Estimated by a model fitted to DFT

1. 4H-carborundum, vacancy-mediated barium diffusion on the carbon sublattice, q=-2: ML-predicted HSE migration barrier 4.52 eV
2. theta-aluminium oxide in C2/m, no. 12, copper–rhenium defect pair (Cu_Al–Re_Al): estimated HSE Eb ((Cu_Al–Re_Al)⁰ formed from Cu_Al⁻ + Re_Al⁺, > 0 is attractive) 1.17 eV
3. baddeleyite-type hafnium dioxide, lutetium–nitrogen defect pair (Lu_Hf–N_O): ML-estimated HSE (remark: shallow levels aren't counted) ε(2−/+) − Ev 2.08 eV
4. beta-Ga2O3 in C2/m, Ti on Ga's site next to interstitial F: ML-predicted HSE Eb (Fermi level at the host's own trapped hole's level, > 0 is attractive) -0.09 eV
5. GaN (gallium mononitride), carbon–zirconium defect pair (C_N–Zr_Ga): ML-predicted HSE (remark: shallow levels aren't counted) ε(0/+) − Ev 0.34 eV